compound, space group, theory, plasma frequency [eV]
Ir3CoRa4O12, P4, ML-DFT (r2SCAN), 0.8
Ni9Zn4Hf7, Cm, ML-DFT (r2SCAN), 2.7
GaTa4C2Se, P-6m2, ML-DFT (r2SCAN), 4.8
BiNiLa2, Cmcm, ML-r²SCAN+rVV10, 2.4
YCoCuPt2, I-4m2, ML-DFT (r2SCAN), 3.7
Pt12CoFeTa2, I4mm, ML-DFT (r2SCAN), 3.0
FeCo6Ga5, Cmmm, ML-DFT (r2SCAN), 3.5
CoSc6As2, P-62m, ML-DFT (r2SCAN), 1.9
Bi4Pd2Ni, R-3m, ML-DFT (r2SCAN), 5.7
Os3Zn21Al14Zr, R-3m, ML-DFT (r2SCAN), 3.0
CoLa2Si3, Fmmm, ML-DFT (r2SCAN), 1.6
Au3Hg3Cu4O11, Immm, ML-DFT (r2SCAN), 1.5